Estimates, from a fitted model

For each compound: ML-estimated thermal conductivity [W/(m K)]; ML-estimated isotropic shear modulus [GPa]; ML-estimated incompressibility [GPa]; ML-estimated characteristic Debye temperature [K]
SiAg8Se6 0.247 12.5 48.0 151
ReMn2Sb 6.7 53 119 254
Cu2ZnBaSe4 0.87 22.0 50 224
Al15Zr5La3O37 3.23 96 173 666
Cs3Sb0.16Ce1.84Cl9 0.62 9.1 18.1 167
Zr1.12Ir0.98Sb0.45B0.45 5.9 90 204 294
Ti3Zr2Se14 1.77 22.9 43.4 232
NdSbS 12.0 39.1 74 268
Hf3Sr5F22 1.62 31.6 64 320
Cr0.94V0.06CuS2 (R3m, rhombohedral) 1.07 37.6 82 273
Mg2Si0.2C0.8 6.9 76 83 732
Cu3NbS3.84Se0.16 3.59 25.5 43.4 289
Cu3TiTe4 2.96 19.8 36.4 207
Cu3NbS3.78Se0.22 3.43 25.6 43.7 289
CaAl2SnS6 1.36 19.3 37.6 292
Ca2Pd(AsO4)2 3.29 30.7 76 376